| Crystal | Theory | Remark | Ideal work of separation with unrelaxed surfaces [J/m^2] |
|---|---|---|---|
| crystalline Ti3HfN4 deposited on a-Al2O3 | ML-r²SCAN | a learned potential made the glass | 1.37 |
| crystalline Mn on amorphous Al2O3 | ML-r²SCAN | a learned potential made the glass | 2.38 |
| largely disordered Lu3Nb deposited on a-ZrO2, interfacial oxygen 7 nm⁻² | ML-r²SCAN | a learned potential made the glass | 4.53 |
| Pd3Hf deposited on a-SiO2 | ML-r²SCAN | a learned potential made the glass | 0.67 |
| ScCa on amorphous ZrO2 | ML-r²SCAN | a learned potential made the glass | 4.08 |
| crystalline Ni3Re deposited on a-HfO2 | ML-r²SCAN | a learned potential made the glass | 1.94 |
| crystalline Mo3ZrC4 deposited on a-HfSiO4 | ML-r²SCAN | a learned potential made the glass | 1.01 |
| Co3Mo deposited on a-HfSiO4 | ML-r²SCAN | a learned potential made the glass | 1.31 |
| crystalline CdRh deposited on a-ZrO2 | ML-r²SCAN | a learned potential made the glass | 1.07 |
| Ag3Mo deposited on a-SiO2 | ML-r²SCAN | a learned potential made the glass | 0.20 |
| MnMo deposited on a-HfO2 | ML-r²SCAN | a learned potential made the glass | 2.84 |
| Mg3Re deposited on a-HfO2 | ML-r²SCAN | a learned potential made the glass | 1.97 |
| Ni3Pd on amorphous Al2O3 | ML-r²SCAN | a learned potential made the glass | 1.36 |
| CoY deposited on a-HfO2 | ML-r²SCAN | a learned potential made the glass | 3.14 |
| crystalline OsRu deposited on a-HfO2 | ML-r²SCAN | a learned potential made the glass | 1.62 |
| Mo3Zn deposited on a-HfO2 | ML-r²SCAN | a learned potential made the glass | 1.83 |